Properties predicted by machine learning for known or invented materials:

Compound, Space group, System, Functional, Remark, Result
Ni4B3 on a 6H-SiC(000-1) substrate, -, -, ML-DFT-r2SCAN, -, interface energy 1.68 J/m²
Mg3ZnSe4, #31, -, ML-DFT-HSE06, -, electronic permittivity 4.58
WIr, Cmcm, -, ML-DFT-r2SCAN, -, plasma frequency 5.76 eV
"amorphous Mo-W-Fe alloy (29 at.% W and 8 at.% Fe, balance Mo)", -, -, ML-DFT-r2SCAN, a learned potential made the glass, density 12.52 g/cm³
MnFe4Pt6Si, Immm, -, ML-DFT-r2SCAN, -, shear modulus 78 GPa
GeI2, #164, Na_i, "an ML model of the study of a defect (r²SCAN+rVV10, against HSE06's band edges)", further charges may be stable, "defect's formation energy in mid-gap, under the growth that favours it 0.90 eV"
HfVP, Pnma, (001) surface, ML-DFT-r2SCAN, -, surface energy 2.47 J/m2
Au2Ni, #62, -, ML-DFT-r2SCAN, without LO-TO splitting, highest zone-center phonon 200 cm-1
Zr2Si on a diamond(110) substrate, -, -, ML-r²SCAN with HSE06 band edges, this method failed a lab check, electron barrier 4.29 eV
RhPd2Se4, #74, -, ML-DFT-HSE06, -, estimated band gap 0.00 eV
Fe2CrAl (201) surface, #123, -, ML-DFT-r2SCAN, -, surface energy 2.25 J/m2
Sn3N4, #159, V_N, ML-DFT-HSE06, further charges may be stable, transition level above valence band (0/-1) 1.68 eV
"a-C:H (30 at.% H, ρ = 2.461 g/cm³)", -, -, ML-r²SCAN+rVV10, a learned potential made the glass, formation energy 0.33 eV/atom
SnNb2O6, #12, -, ML-DFT-r2SCAN, -, electron effective mass 1.89 m_e
"amorphous magnesium yttrium silicon oxide (Y/(Mg+Y+Si) = 0.32, Si/(Mg+Y+Si) = 0.28)", -, -, ML-DFT-r2SCAN, a learned potential made the glass, formation energy -3.23 eV/atom
RuCo2, P63/mmc, (10-10) surface, ML-RPBE, -, adsorption energy of S by RPBE -2.06 eV
AlCoCuAgP4Se12, #5, -, ML-r²SCAN+rVV10, -, electron effective mass 3.0 m_e
film of Pd(001) on W5Si3(101), -, -, ML-r²SCAN+rVV10, this method failed a lab check, work of separation 4.65 J/m²
BaCaGaAg6, #2, -, ML-DFT-r2SCAN, -, shear modulus 18.0 GPa
Zn6FeO8, #225, -, ML-r²SCAN+U and HSE06, -, electronic permittivity 4.95
MoN(10-11)/BaSiO3(001), -, -, ML-r²SCAN+rVV10 with HSE06 band edges, this method failed a lab check, electron barrier 1.35 eV
Si4C3NF, #62, -, ML-DFT-HSE06, -, estimated band gap 3.04 eV
Ni3Ir2, Cmcm, (151) surface, ML-DFT-r2SCAN, -, surface energy 2.33 J/m2
Cu3Ni2Sn5Pd5Se15, #5, -, ML-DFT-HSE06, -, estimated band gap 0.00 eV
Nb7ZnAs4N2, I41/amd, -, "ML-r²SCAN, from the Fermi surface", -, mean plasma frequency 2.87 eV
FeSn in contact with HfO2, -, -, ML-DFT-r2SCAN, a learned potential made the glass; this method failed a lab check, effective work function 4.45 eV
La4ZnAl3, I4/mmm, "neutral Zn vacancy, Zn-rich", ML-DFT-r2SCAN, -, formation energy 0.82 eV
Na3Y3VP7O26 (20-3) surface, #11, from the bulk band edges, ML-DFT-HSE06, -, ionization potential 8.19 eV
Eu2IrH5, #107, "Ir_Eu + Eu_Ir antisite pair, charge: 0", ML-r²SCAN+rVV10, -, energy to exchange two nearby atoms 5.20 eV
Mg2Mn2VPd3, #143, "Vac_Mg (q = 0), Mg-rich regime", ML-DFT-r2SCAN, -, formation energy 1.77 eV
B2Ti3Si (102) surface, #123, -, ML-DFT-r2SCAN, -, work function 4.18 eV
"amorphous strontium aluminum germanium tantalum oxide (Al/(Sr+Al+Ge+Ta) = 0.29, Ge/(Sr+Al+Ge+Ta) = 0.25, Ta/(Sr+Al+Ge+Ta) = 0.12)", -, -, ML-DFT-r2SCAN, a learned potential made the glass, formation energy -2.91 eV/atom